Estimated by a model fitted to DFT

Al on In's site next to Al on In's site in zinc-blende InP [F-43m] was studied in estimated HSE06, where its binding energy Eb (positive = bound) for neutral defects equals -0.1 eV. Migration of the tantalum interstitial in zinc telluride (q=+4) was studied in ML-HSE06, where its migration barrier equals 1.72 eV. Vacancy-mediated molybdenum diffusion on the zinc sublattice in zinc monoxide (q=-1) was studied in ML-r²SCAN, where its migration barrier equals 1.46 eV. Within surrogate HSE06, the As_P–H_i pair in gallium monophosphide (remark: shallow levels aren't counted) is found to have a (+1/-1) defect level below the bottom of the conduction band of 0.97 eV. The C_Al–Fe_Al pair in α-aluminum(III) oxide [R-3c, rhombohedral] was studied in ML-estimated HSE06, where its binding energy Eb (positive = bound) for C_Al[-1] + Fe_Al[-1] → (C_Al–Fe_Al)[-2] equals 0.97 eV. Within ML-predicted HSE06, the Cl_C–Ga_C pair in 4H-carborundum [P63mc, hexagonal] is found to have a binding energy Eb (positive = bound) for Fermi energy at mid-gap of 1.47 eV. Within ML-predicted r²SCAN, migration of the tantalum interstitial in anatase titanium(IV) oxide [I41/amd, tetragonal] (q=+2) is found to have a migration barrier of 1.62 eV. La on Sc's site next to N on O's site in cubic Sc2O3 [Ia-3] was studied in estimated HSE06 (remark: shallow levels aren't counted), where its (+1/0) defect level above the top of the valence band equals 2.04 eV. The Au_Si–P_Ge pair in zinc blende SiGe (modeled as an ordered alloy) was studied in surrogate HSE06 (remark: shallow levels aren't counted), where its (-1/-2) defect level above the top of the valence band equals 1.06 eV. Within surrogate HSE06, the Fe_Ge–Si_Ge pair in rutile germanium(IV) oxide [P42/mnm, tetragonal] is found to have a binding energy Eb (positive = bound) for Fe_Ge[-1] + Si_Ge[0] → (Fe_Ge–Si_Ge)[-1] of 0.1 eV. Te on O's site next to interstitial F in hexagonal La2O3 [P-3m1] was studied in ML-estimated HSE06 (remark: shallow levels aren't counted), where its (+5/+3) defect level above the top of the valence band equals 0.97 eV. As on O's site next to As on Si's site in HfSiO4 [I41/amd] was studied in ML-HSE06, where its binding energy Eb (positive = bound) for neutral defects equals 3.91 eV. Within ML-estimated HSE06, S on N's site next to interstitial F in BN [F-43m] is found to have a binding energy Eb (positive = bound) for neutral defects of 5.55 eV. The H_i–Mn_i pair in elemental silicon was studied in ML-estimated HSE06 (remark: shallow levels aren't counted), where its (+1/0) defect level above the top of the valence band equals 0.67 eV. Within ML-estimated HSE06, the Li_Si–V_N pair in sinoite (disilicon dinitride oxide) is found to have a binding energy Eb (positive = bound) for neutral defects of 5.33 eV. Within surrogate HSE06, the Sc_Si–Zn_Si pair in beta-trisilicon tetranitride is found to have a binding energy Eb (positive = bound) for Fermi energy at the conduction band edge of -1.22 eV.